Machine-learning estimates, not calculations

| crystal | symmetry | system | theory | remark | result |
|---|---|---|---|---|---|
| zinc-blende GaAs | - | As–F complex (As_Ga–F_As) | ML-estimated HSE06 hybrid DFT | shallow levels aren't counted | (0/2+) level relative to the valence band maximum 0.54 eV |
| rutile TiO₂ | - | C–Mg complex (C_O–Mg_Ti) | ML-estimated HSE06 hybrid DFT | shallow levels aren't counted | (3−/2+) level relative to the valence band maximum 2.81 eV |
| 4H-SiC | P6₃mc, hexagonal | Be–Mg complex (Be_C–Mg_Si) | ML-estimated HSE06 hybrid DFT | - | binding energy (Be_C¹⁻ + Mg_Si¹⁻ -> (Be_C-Mg_Si)²⁻, positive if bound) 0.64 eV |
| monoclinic ZrO₂ | - | Te interstitial migration, doubly positive | ML-estimated r2SCAN meta-GGA | - | migration barrier 2.41 eV |
| HfZrO₄ | Pc, monoclinic | Ca–Cr complex (Ca_Hf–Crᵢ), atomically ordered alloy | estimated HSE06 hybrid DFT | shallow levels aren't counted | (1−/0) level relative to the valence band maximum 3.31 eV |
| tetragonal GeO₂ | - | F–Se complex (F_O–Se_O) | ML-HSE06 hybrid DFT | shallow levels aren't counted | (1+/2+) level relative to the valence band maximum 0.6 eV |
| β-Ga₂O₃ | - | Fe interstitial migration, singly positive | ML-predicted r2SCAN meta-GGA | - | migration barrier 0.19 eV |
| bixbyite In₂O₃ | - | C–O complex (C_In–Oᵢ) | estimated HSE06 hybrid DFT | - | binding energy (C_In¹⁺ + Oᵢ²⁻ -> (C_In-Oᵢ)¹⁻, positive if bound) 2.11 eV |
| cubic diamond (C) | - | Sn–Li complex (Sn_C–Liᵢ) | surrogate HSE06 hybrid DFT | - | binding energy (neutral pair from neutral constituents, positive if bound) 1.37 eV |
| polar orthorhombic HfO₂ | - | Co interstitial migration, doubly positive | estimated HSE06 hybrid DFT | - | migration barrier 2.84 eV |
| zinc-blende InP | - | Te–Ti complex (Te_P–Ti_In) | surrogate HSE06 hybrid DFT | - | binding energy (Te_P¹⁺ + Ti_In¹⁺ -> (Te_P-Ti_In)²⁺, positive if bound) -0.32 eV |
| InGaZnO₄ | P2/m, monoclinic | Mn–O complex (Mn_Zn–Oᵢ), atomically ordered alloy | ML-HSE06 hybrid DFT | shallow levels aren't counted | (2−/0) level's depth below the conduction band minimum 0.18 eV |
| zinc-blende ZnSe | F-43m, cubic | Mg–vacancy complex (Mg_Zn–V_Se) | ML-predicted HSE06 hybrid DFT | - | binding energy (neutral pair from neutral constituents, positive if bound) 0.27 eV |
| alpha-Al2O3 | R-3c | Si on O's site next to interstitial Cu | estimated HSE06 hybrid DFT | - | binding energy (Si_O²⁻ + Cuᵢ¹⁻ -> (Si_O-Cuᵢ)³⁻, positive if bound) 1.04 eV |
| Si₂N₂O | Cmc2₁, orthorhombic | Ge–Hf complex (Ge_Si–Hf_Si) | surrogate HSE06 hybrid DFT | - | binding energy (Ge_Si⁰ + Hf_Si⁰ -> (Ge_Si-Hf_Si)⁰, positive if bound) 0.06 eV |
| MgO | Fm-3m, cubic | Cd–Sc complex (Cd_Mg–Sc_Mg) | ML-estimated HSE06 hybrid DFT | shallow levels aren't counted | (0/1+) level relative to the valence band maximum 5.92 eV |
| β-Si3N4 | P63/m | C on Si's site next to Mg on Si's site | estimated HSE06 hybrid DFT | shallow levels aren't counted | (1−/0) level relative to the valence band maximum 0.94 eV |
| wurtzite ZnO | P63mc | interstitial Cu next to interstitial Fe | ML-HSE06 hybrid DFT | shallow levels aren't counted | (1+/2+) level relative to the valence band maximum 2.02 eV |
| 2H-WS₂ | P6₃/mmc, hexagonal | Zn–Zr complex (Zn_W–Zr_W) | ML-HSE06 hybrid DFT | shallow levels aren't counted | (3−/2−) level relative to the valence band maximum 1.25 eV |
| cubic CaF₂ | - | In–Li complex (In_Ca–Li_Ca) | surrogate HSE06 hybrid DFT | - | binding energy (In_Ca¹⁻ + Li_Ca¹⁻ -> (In_Ca-Li_Ca)²⁻, positive if bound) -0.17 eV |
| ZnS | F-43m | Ni migration by the vacancy mechanism, zinc-blende, on Zn's site, paired with a vacancy of Zn, charge -1 | ML-predicted r2SCAN meta-GGA | - | migration barrier 1.29 eV |
| Y2O3 | Ia-3 | Ti migration by the vacancy mechanism, bixbyite, on Y's site, paired with a vacancy of Y, charge -3 | ML-predicted r2SCAN meta-GGA | - | migration barrier 2.7 eV |
| diamond cubic Si | - | Ag–Si complex (Ag_Si–Siᵢ) | estimated HSE06 hybrid DFT | shallow levels aren't counted | (0/1+) level relative to the valence band maximum 0.67 eV |
| low quartz (SiO₂) | - | B–Si complex (B_Si–Si_O) | ML-predicted HSE06 hybrid DFT | - | binding energy (B_Si¹⁻ + Si_O²⁻ -> (B_Si-Si_O)³⁻, positive if bound) -0.69 eV |
| HfSiO4 | I41/amd | Fe on Si's site next to Sn on Si's site | ML-HSE06 hybrid DFT | - | binding energy (Fermi level at the conduction band minimum, positive if bound) -2.44 eV |
| zinc-blende ZnTe | - | Mg interstitial migration, doubly positive | ML-predicted r2SCAN meta-GGA | - | migration barrier 0.75 eV |
| cubic BAs | F-43m | vacancy of As next to interstitial O | surrogate HSE06 hybrid DFT | - | binding energy (neutral pair from neutral constituents, positive if bound) 2.63 eV |
| diamond-cubic Ge | - | B–Ru complex (B_Ge–Ru_Ge) | ML-estimated HSE06 hybrid DFT | - | binding energy (B_Ge¹⁻ + Ru_Ge²⁺ -> (B_Ge-Ru_Ge)¹⁺, positive if bound) 0.45 eV |
| tetragonal SrTiO₃ | I4/mcm, tetragonal | La–N complex (La_Sr–N_O) | surrogate HSE06 hybrid DFT | shallow levels aren't counted | (0/3+) level relative to the valence band maximum 1.56 eV |
| zinc-blende SiGe | - | Au–C complex (Au_Si–C_Si), atomically ordered alloy | ML-estimated HSE06 hybrid DFT | shallow levels aren't counted | (2−/1−) level relative to the valence band maximum 0.9 eV |
| zinc-blende CdTe | F-43m, cubic | Be–Li complex (Beᵢ–Liᵢ) | estimated HSE06 hybrid DFT | shallow levels aren't counted | (1+/3+) level relative to the valence band maximum 1.06 eV |
| ZrSiO4 | I41/amd | Zn on Zr's site next to interstitial Si | ML-HSE06 hybrid DFT | shallow levels aren't counted | (2−/0) level relative to the valence band maximum 5.74 eV |